These calculated values have been blurred a little, so none is exact

Q: What does approximate HSE06 give for the Sc_Ga-N_i complex in wurtzite GaN [P63mc]?
A: The binding energy of the complex formed via Sc_Ga(0) + N_i(+1) → Sc_Ga–N_i(+1) is 0.26 eV.

Task: estimate the approximate HSE06 result for the Ca_Hf-La_Hf pair in monoclinic HfO2 [P21/c] (remark: the host may rearrange around Ca_Hf–La_Hf(0); the host may rearrange around Ca_Hf–La_Hf(-1)).
Answer: 0/-1 transition level relative to the CBM (downward) 4.9 eV

Task: estimate the approximate HSE06 result for C at a site normally held by Si next to Sb at a site normally held by Si in silicon.
Answer: stabilization energy of the pair in C_Si(0) + Sb_Si(+1) + 2 e⁻ → C_Si–Sb_Si(-1) 0.43 eV

Task: estimate the approximate HSE06 result for O on the C sublattice immediately neighbouring the Mg_Si substitutional defect in 4H-SiC.
Answer: reaction energy gain for Mg_Si(-2) + O_C(+1) → Mg_Si–O_C(-1) 2.81 eV

Q: What does approximate HSE06 give for the Ga-on-Hf substitution as a nearest neighbour of Sr occupying one Hf site in Hf0.5Zr0.5O2 in hafnia's polar orthorhombic form, with Hf and Zr in alternate (001) planes (remark: some electrons of Ga_Hf(-3) may be the host's own; the host may rearrange around Ga_Hf(-3))?
A: The binding energy (positive if they attract) (Fermi level at the conduction band's bottom) is -0.41 eV.

Task: estimate the approximate HSE06 result for a missing oxygen atom beside the aluminum vacancy in theta-Al2O3.
Answer: energy gain upon v_Al(0) + v_O(+2) → v_Al–v_O(+2) 1.7 eV

Q: What does approximate HSE06 give for the Al-on-Si substitution and Hf occupying one Si site on neighbouring sites in α-quartz SiO2?
A: The 0/-1 thermodynamic level below the CBM is 5.98 eV.

Q: What does approximate HSE06 give for the nearest-neighbour configuration of a vacancy on the Al sublattice and Be substituting for Al in wurtzite AlN (remark: Be_Al–v_Al can rearrange into a lower defect; v_Al can rearrange into a lower defect)?
A: The charge-conserving binding energy for Be_Al(0) + v_Al(0) → Be_Al–v_Al(0) is 0.63 eV.

Q: What does approximate HSE06 give for the 1NN complex of the H_i defect with substitutional Si on the Ga site in beta-Ga2O3 [C2/m]?
A: The charge-conserving binding energy for Si_Ga(+1) + H_i(+1) + 2 e⁻ → Si_Ga–H_i(0) is -0.34 eV.